Estimated by a model fitted to DFT

Task: estimate the estimated HSE06 result for the Sn_Ga-Li_i pair in wurtzite GaN.
Answer: binding energy associated with Sn_Ga(+1) + Li_i(+1) → Sn_Ga–Li_i(+2) -0.45 eV

Task: estimate the estimated HSE06 result for a single Au atom replacing Si with Ag occupying one Si site as its nearest neighbour in diamond cubic Si.
Answer: complex binding energy, Ag_Si(0) + Au_Si(-1) → Ag_Si–Au_Si(-1) 1.71 eV

Q: What does estimated HSE06 give for a complex of N replacing an O atom and a vacancy on the O site in baddeleyite-type HfO2?
A: The binding energy (Fermi level at mid-gap) is 0.85 eV.

Q: What does estimated HSE06 give for the Zr vacancy with As at a site normally held by O as its nearest neighbour in baddeleyite (ZrO2) (remark: shallow levels aren't counted)?
A: The +1/-1 ionization level above the VBM is 2.79 eV.